# Learned estimates of DFT results for known or invented materials

ML-r2SCAN run on LiSbTeO6 (space group #163) finished: B_0 = 76 GPa
ML-DD-RSH-CAM with spin-orbit coupling run on AgScS2 (space group #164) finished: estimated bandgap = 2.2 eV
ML-r2SCAN run on V3Mo on amorphous HfO2 (remark: a learned potential made the glass; this method failed a lab check) finished: Φ_m,eff = 3.8 eV
ML-r²SCAN with HSE06 band edges run on Zr3Ir contact to gallium nitride (000-1) (remark: this method failed a lab check) finished: Schottky barrier to the conduction band = 0.7 eV
ML-r2SCAN run on KTlRe2O8 (space group #2) finished: hole effective mass = 4 m_0
ML-HSE06 + spin-orbit coupling run on interface of indium phosphide with Al0.9375Ga0.0625P0.25Sb0.75 (substrate: InP(001)) (remark: this method failed a lab check) finished: CBM of Al0.9375Ga0.0625P0.25Sb0.75 relative to InP = 0.6 eV
ML-HSE06 run on Ca2BN2Cl (space group #62) finished: ε_inf = 3.4
ML-r2SCAN run on SrPd2Sn3 (space group #57), (001) surface plane finished: work function Φ = 3.8 eV